formula, space group, functional, result
Co3CuSi4, Im-3m, ML-r²SCAN, mean atomic volume 10.9 Å^3/atom
Zr8In4CS3, P-31m, ML-r²SCAN, maximum plasma frequency 3.08 eV